Short answer: ML-estimated electron effective mass of RbHgSb (P63/mmc) is 0.0455 m_e.